Compound	Theory	Remark	Density [g/cm³]
glassy Fe–Co–B (79 at.% Fe, 14 at.% Co and 7 at.% B)	ML-r2SCAN	a learned potential made the glass	7.69
Sn–Ge–Se glass (63 at.% Sn, 27 at.% Ge and 10 at.% Se)	ML-r²SCAN+rVV10	a learned potential made the glass	5.85
Ga–Ge–Si–S glass (23 at.% Ga, 16 at.% Ge, 10 at.% Si and 51 at.% S)	ML-r²SCAN+rVV10	a learned potential made the glass	3.32
Mg-Si-Y-O-N glass (cation ratio Mg:Si:Y = 56:36:8, N/(N+O) = 0.2)	ML-r²SCAN+rVV10	a learned potential made the glass	3.14
glassy Fe–Co–B (71 at.% Fe, 23 at.% Co and 6 at.% B)	ML-r2SCAN	a learned potential made the glass	7.81
amorphous B45Si24Na16Zn15 oxide	ML-r²SCAN+rVV10	a learned potential made the glass	2.54
amorphous Si51Sc49 oxynitride with 23% N	ML-r²SCAN+rVV10	a learned potential made the glass	3.18
Ge–As–Se glass (28 at.% Ge, 23 at.% As and 49 at.% Se)	ML-r²SCAN+rVV10	a learned potential made the glass	4.47
In0.75Ge0.15Hf0.1Ox glass	ML-r²SCAN+rVV10	a learned potential made the glass	6.82
Si-Al-O-N glass (cation ratio Si:Al = 94:6, N/(N+O) = 0.16)	ML-r²SCAN+rVV10	a learned potential made the glass	2.40
Si-Ta-Zr-O-N glass (cation ratio Si:Ta:Zr = 54:31:15, N/(N+O) = 0.39)	ML-r²SCAN+rVV10	a learned potential made the glass	5.25
In–Ge–Se glass (25 at.% In, 52 at.% Ge and 23 at.% Se)	ML-r²SCAN+rVV10	a learned potential made the glass	5.57
Zr0.54Al0.38La0.08Ox glass	ML-r²SCAN+rVV10	a learned potential made the glass	4.85
Si-Zr-Al-O-N glass (cation ratio Si:Zr:Al = 62:22:16, N/(N+O) = 0.49)	ML-r²SCAN+rVV10	a learned potential made the glass	3.52
AlCaOx glass (Al:Ca = 89:11)	ML-r²SCAN+rVV10	a learned potential made the glass	3.09
Al0.63Zr0.2Ti0.17Ox glass	ML-r²SCAN+rVV10	a learned potential made the glass	3.88